Rough figures, taken from calculations and perturbed at random.

As for a film of tetragonal niobium arsenide (001) on cubic lanthanum monoselenide (100), the work of separation per unit area with approximate r2SCAN+rVV10 comes out at about 1.94 J m-2.
With approximate r2SCAN+rVV10, the work of separation per unit area for a film of hexagonal molybdenum phosphide (10-10) on tetragonal Ba<sub>2</sub>HfS<sub>4</sub>(001) (remark: this method failed a lab check: work of separation) is about 0.74 J m-2.
Method: approximate r2SCAN+rVV10; property: work of separation per unit area; structure: a film of body-centered cubic tungsten(100) on trigonal platinum diselenide (0001); value: 3.55 J m-2.
Entry for the dimolybdenum nitride (101) (anti-anatase type)/lead(001) interface: approximate r2SCAN+rVV10 interface separation energy = 1.52 J m-2.
The table lists the approximate r2SCAN+rVV10 work of separation per unit area for a film of tetragonal CdZnTe<sub>2</sub>(100) [zincblende (110)] on orthorhombic germanium monosulfide (001) as about 0.12 J m-2.
Based on approximate r2SCAN+rVV10, the work of separation per unit area for a film of orthorhombic V<sub>6</sub>Si<sub>5</sub>(110) on palmierite-type strontium orthovanadate (01-12) (remark: this method failed a lab check: work of separation) is estimated at about 1.4 J m-2.
Entry for Ag(111) on KMgF3(110) (cubic perovskite structure) (remark: this method failed a lab check: a work of adhesion's change between two substrates): approximate r2SCAN+rVV10 interface separation energy = about 0.32 J m-2.
We report the approximate r2SCAN+rVV10 work of separation per unit area for a film of cubic calcium sulfide (100) on tetragonal indium sulfide (001) as 0.8 J m-2.
